- RuFeSc₂C₂ (No. 132): ML-DFT-PBEsol B_0 179 GPa